Crystal & Space group & Theory & Imaginary part of the interband dielectric function at 5 eV \\
\hline
Rh₆In₂Sn₃P₂ & P6̄, no. 174 & ML-DFT (r2SCAN) & 10.0 \\
Sc4Co3Bi7RhAu3 & Pmma & ML-DFT (r2SCAN) & 7.83 \\
ZrTa3AlIn & P63mc & ML-DFT (r2SCAN) & 9.7 \\
Mo3Ga & Pm-3n & ML-DFT (r2SCAN) & 11.4 \\
Sm₂Cu₂BiSb & P4/m, no. 83 & ML-DFT (r2SCAN) & 9.0 \\
Ti₂LaMo & P4̄m2, no. 115 & ML-DFT (r2SCAN) & 7.90 \\
CaInBi₂ & Cm, no. 8 & ML-r²SCAN+rVV10 & 5.02 \\
LaZn₅Ge₂ & Immm, no. 71 & ML-DFT (r2SCAN) & 6.91 \\
Ca4AgIn3 & Pmm2 & ML-DFT (r2SCAN) & 4.39 \\
Mn3AlO2 & P63/mmc & ML-DFT (r2SCAN) & 5.19 \\
Ti₄AlC₂S & P6̄m2, no. 187 & ML-DFT (r2SCAN) & 11.7 \\
Sr₂Y₆In₃ & P6̄2m, no. 189 & ML-DFT (r2SCAN) & 5.14 \\
Ba2Y2Bi2P & I4/mmm & ML-r²SCAN+rVV10 & 6.71 \\
Rh₄CoGe & C2/c, no. 15 & ML-DFT (r2SCAN) & 6.88 \\
VIn₆Sn & P6̄m2, no. 187 & ML-DFT (r2SCAN) & 3.58 \\
Sc₂TiIr₃Si₄ & P1̄, no. 2 & ML-DFT (r2SCAN) & 9.1 \\
Nb₁₆In₈Ga₇Sn & Cmm2, no. 35 & ML-DFT (r2SCAN) & 11.4 \\
GaRh₄Li₈ & I4/mmm, no. 139 & ML-DFT (r2SCAN) & 3.88 \\
Ni₂VSi₂ & P2₁/m, no. 11 & ML-DFT (r2SCAN) & 10.6 \\
Al₅MgIn₄ & P4/mmm, no. 123 & ML-DFT (r2SCAN) & 0.95 \\
Y₂ScIn₂ & R3, no. 146 & ML-DFT (r2SCAN) & 7.63 \\
Hf₁₅VSiBiAs₁₂ & Pmmm, no. 47 & ML-DFT (r2SCAN) & 10.8 \\
LaCuAl & C2/m & ML-DFT (r2SCAN) & 7.62 \\
La₂Ta₄HfSi₃ & P4̄m2, no. 115 & ML-DFT (r2SCAN) & 9.6 \\